Rough figures, taken from calculations and perturbed at random

{"formula": "monoclinic HfO2", "sg": "P21/c", "case": "N on O's site next to a vacancy of O", "xc": "approximate HSE06 hybrid DFT", "remark": "the host may rearrange around N_O–v_O(+7); N_O–v_O(+7) may not be converged; the host may rearrange around N_O(+6); N_O(+6) may not be converged", "Eb for Fermi level at the host's own trapped hole's level (positive = bound) [eV]": -1.34}
{"formula": "wurtzite GaN", "case": "silicon substitutional on gallium neighboring the nitrogen self-interstitial", "xc": "approximate HSE06 hybrid DFT", "Eb for Si_{Ga} (q = +1) + N_{i} (q = -1) → (Si_{Ga}-N_{i}) (q = 0) (positive = bound) [eV]": 1.06}
{"formula": "w-AlN", "case": "scandium substitutional on aluminum neighboring a titanium substitutional on aluminum", "xc": "approximate HSE06 hybrid DFT", "Eb for EF = Ev + Eg/2 (positive = bound) [eV]": 0.38}
{"formula": "bixbyite In2O3", "case": "carbon substitutional on oxygen neighboring a tungsten substitutional on indium", "xc": "approximate HSE06 hybrid DFT", "remark": "a level of C_O–W_In may be missing", "Eb for C_{O} (q = +2) + W_{In} (q = +3) + 2 e⁻ → (C_{O}-W_{In}) (q = +3) (positive = bound) [eV]": 1.28}